Formula; Theory; Unrelaxed interfacial cleavage energy [J/m²]
lead(111)/single-layer zirconium trisulfide contact; ML-r2SCAN+rVV10; 0.42
ruthenium(10-10)/single-layer α-In2Se3 (tetrahedral indium down) contact; ML-r2SCAN+rVV10; 4.29
titanium nitride (100)/single-layer α-In2Se3 (tetrahedral indium down) contact; ML-r2SCAN+rVV10; 0.57
niobium nitride (100)/single-layer phosphorene contact; ML-r2SCAN+rVV10; 1.57
hafnium(0001)/single-layer molybdenum diselenide contact; ML-r2SCAN+rVV10; 2.11
platinum ditelluride/single-layer bismuth oxybromide contact; ML-r2SCAN+rVV10; 0.22
aluminum(100)/single-layer platinum diselenide contact; ML-r2SCAN+rVV10; 0.62
monolayer SnSe2 on Ti3C2Cl2; ML-r2SCAN+rVV10; 0.23
palladium(100)/single-layer antimony telluride contact; ML-r2SCAN+rVV10; 2.36
vanadium(100)/single-layer gallium telluride contact; ML-r2SCAN+rVV10; 4.27
monolayer SnO on IrTe2; ML-r2SCAN+rVV10; 0.32
iridium(100)/single-layer zirconium disulfide contact; ML-r2SCAN+rVV10; 2.34